Machine-learning estimates, not calculations

| Crystal | Theory | Remark | Work of separation [J/m²] |
|---|---|---|---|
| hcp Tl(0001)/hexagonal NbN(10-10) | surrogate r2SCAN+rVV10 | - | 1.03 |
| orthorhombic GeS(001)/cubic ScAuSn(110) | surrogate r2SCAN+rVV10 | - | 1.16 |
| cubic ZnAl2O4(110)/sulvanite-type Cu3VSe4(110) | surrogate r2SCAN+rVV10 | - | 1.02 |
| L12 ThRh3(110)/cubic LaP(100) | surrogate r2SCAN+rVV10 | this method failed a lab check: work of separation | 3.08 |